Estimated by a model fitted to DFT

| Crystal | Method | Remark | Result |
|---|---|---|---|
| NiGe (210) covered by Ti (0001) | estimated r2SCAN+rVV10 | this method has passed no lab check, and failed one on pairs that react | interface separation energy 3.77 J m-2 |
| CaH2 (001) grown on cubic CuI (100) | estimated r2SCAN+rVV10 | - | work of separation per unit area 0.87 J m-2 |
| ZrMo2 (110) grown on Pt2B (0001) | estimated r2SCAN+rVV10 | - | work of separation per unit area 4.9 J m-2 |
| monoclinic MoO2 (010) grown on SrPd5 (0001) | estimated r2SCAN+rVV10 | - | work of separation per unit area 1.86 J m-2 |
| Li-terminated LiAlO2 (101) covered by Os (0001) | estimated r2SCAN+rVV10 | this method failed a lab check: a work of adhesion's change between two substrates | interface separation energy 0.89 J m-2 |
| Na2HgO2 (001) grown on Cu2HgGeS4 (001) | estimated r2SCAN+rVV10 | - | work of separation per unit area 0.42 J m-2 |
| P-6m2 MoC(10-10) on P4/mmm NbIr(100) | estimated r2SCAN+rVV10 | - | work of separation per unit area 5.5 J m-2 |
| Nb3B2 (100) grown on NiSb (10-11) | estimated r2SCAN+rVV10 | - | work of separation per unit area 4.48 J m-2 |
| Co2AlSi2 (01-11) grown on hexagonal La (0001) | estimated r2SCAN+rVV10 | - | work of separation per unit area 2.72 J m-2 |
| WB2 (0001) grown on SrF2 (111) | estimated r2SCAN+rVV10 | this method failed a lab check: work of separation | work of separation per unit area 0.72 J m-2 |
| layered boron nitride-type BN (0001) covered by RuAl (110) | estimated r2SCAN+rVV10 | this method failed its lab check | interface separation energy 0.67 J m-2 |
| P6/mmm ThNi2(0001) on C2/m Nb6C5(110) | estimated r2SCAN+rVV10 | - | work of separation per unit area 4.35 J m-2 |
| Si-terminated V3Si (111) covered by Sr (111) | estimated r2SCAN+rVV10 | this method has passed no lab check, and failed one on pairs that react | interface separation energy 1.69 J m-2 |
| Na (100) grown on NbP (001) | estimated r2SCAN+rVV10 | - | work of separation per unit area 1.29 J m-2 |
| NbIr3 (110) grown on SrCN2 (01-12) | estimated r2SCAN+rVV10 | this method failed a lab check: work of separation | work of separation per unit area 1.9 J m-2 |
| ThSe (100) grown on TaC (100) | estimated r2SCAN+rVV10 | - | work of separation per unit area 1.45 J m-2 |
| Fm-3m Cu(111) on Pm-3m VTc(111) | estimated r2SCAN+rVV10 | - | work of separation per unit area 3.76 J m-2 |
| MoSi2 (001) grown on Hf (10-10) | estimated r2SCAN+rVV10 | - | work of separation per unit area 4.26 J m-2 |
| NbN (110) covered by Sn (100) | estimated r2SCAN+rVV10 | this method has passed no lab check, and failed one on pairs that react | interface separation energy 2.25 J m-2 |
| PtSn (10-11) grown on Co2MnGe (111) | estimated r2SCAN+rVV10 | - | work of separation per unit area 3.47 J m-2 |
| Cu6Sn5 (100) grown on cubic CdS (110) | estimated r2SCAN+rVV10 | this method failed a lab check: work of separation | work of separation per unit area 0.92 J m-2 |
| CoSn2 (101) grown on TiO (20-1) | estimated r2SCAN+rVV10 | - | work of separation per unit area 1.79 J m-2 |
| B-terminated W2B (001) covered by Ca (001) | estimated r2SCAN+rVV10 | this method has passed no lab check, and failed one on pairs that react | interface separation energy 2.44 J m-2 |
| Pna21 BiInO3(010) on F-43m InP(110) | estimated r2SCAN+rVV10 | - | work of separation per unit area 1.35 J m-2 |